Estimates from a network trained on simulations for possibly hypothetical materials (not simulated directly).

Te3NbB (space group Pm-3m) by ML-r²SCAN → imaginary part of the relative permittivity at 633 nm 11
Mg4Ni2GaZr (space group P-6m2) by ML-r²SCAN → imaginary part of the relative permittivity at 633 nm 22
Zn₅GaSbPd₅ (space group I4̄2m) by ML-r²SCAN → imaginary part of the relative permittivity at 633 nm 15
HoPd₂In₇ (space group I4/mmm) by ML-r²SCAN → imaginary part of the relative permittivity at 633 nm 28
BaCuGa₂Al (space group P6/mmm) by ML-r²SCAN → imaginary part of the relative permittivity at 633 nm 23
LaNd₃Mg₄Sn₈Pd₄ (space group P4/nmm) by ML-r²SCAN → imaginary part of the relative permittivity at 633 nm 21
Pu9Fe5O5 (space group Pnnm) by ML-r²SCAN+rVV10 → imaginary part of the relative permittivity at 633 nm 20
MnSc₂Al (space group Cmmm) by ML-r²SCAN → imaginary part of the relative permittivity at 633 nm 17